Machine-learning estimates, not calculations

{"formula": "Cmcm YSi(001)/Fm-3m ErSb(100) stack", "xc": "ML-estimated r2SCAN+rVV10", "work of separation [J/m²]": 1.2}
{"formula": "Pm-3m SrMg(110)/P6₃/mmc Hf₂S(0001) stack", "xc": "ML-estimated r2SCAN+rVV10", "work of separation [J/m²]": 2.4}
{"formula": "Im-3m Ta(110)/I4/mmm Sr₃Ti₂O₇(001) stack", "xc": "ML-estimated r2SCAN+rVV10", "remark": "this method failed a lab check: work of separation", "work of separation [J/m²]": 1.9}
{"formula": "Al(001)/CaTiO₃(100) stack", "xc": "ML-estimated r2SCAN+rVV10", "remark": "this method failed a lab check: a work of adhesion's change between two substrates", "work of separation [J/m²]": 1.1}
{"formula": "Fm-3m YH₂(111)/P-4m2 InGaSb₂(112) [zincblende (110)] stack", "xc": "ML-estimated r2SCAN+rVV10", "remark": "this method failed a lab check: work of separation", "work of separation [J/m²]": 1.2}
{"formula": "Pm-3m RbCaF₃(100)/P6₃/mmc SrAgP(10-14) stack", "xc": "ML-estimated r2SCAN+rVV10", "work of separation [J/m²]": 0.9}
{"formula": "Pm-3m Ni₃Ge(110)/P-62m Pt₂Ge(10-10) stack", "xc": "ML-estimated r2SCAN+rVV10", "work of separation [J/m²]": 3.9}
{"formula": "Im-3m Ta(100)/P3₂21 SiO₂(10-11) stack", "xc": "ML-estimated r2SCAN+rVV10", "remark": "this method failed a lab check: work of separation", "work of separation [J/m²]": 3.2}
{"formula": "R-3m CaCN₂(01-12)/I-42m Cu₂CdSnS₄(001) stack", "xc": "ML-estimated r2SCAN+rVV10", "work of separation [J/m²]": 0.6}
{"formula": "P63/mmc Zr2InN(0001) on Pmmn Cu3Sn(100)", "xc": "ML-estimated r2SCAN+rVV10", "work of separation [J/m²]": 3.4}
{"formula": "Aem2 Bi₂TeO₅(100)/P6₃/mmc WS₂(0001) stack", "xc": "ML-estimated r2SCAN+rVV10", "work of separation [J/m²]": 0.3}
{"formula": "Pnma NiGe(101)/P4/mmm FePt(100) stack", "xc": "ML-estimated r2SCAN+rVV10", "work of separation [J/m²]": 3.7}
{"formula": "P4₂/ncm AuBr(001)/Amm2 BaTiO₃(100) stack", "xc": "ML-estimated r2SCAN+rVV10", "work of separation [J/m²]": 0.5}
{"formula": "P6₃/mmc GaS(0001)/4H SiC(0001)B stack", "xc": "ML-estimated r2SCAN+rVV10", "work of separation [J/m²]": 0.6}
{"formula": "P6₃/mmc PtSn(10-11)/I-42d CuBS₂(103) stack", "xc": "ML-estimated r2SCAN+rVV10", "remark": "this method failed a lab check: work of separation", "work of separation [J/m²]": 1.3}
{"formula": "Cmcm CsCuO(010)/P-3m1 Ho₂O₂Se(01-11) stack", "xc": "ML-estimated r2SCAN+rVV10", "work of separation [J/m²]": 0.5}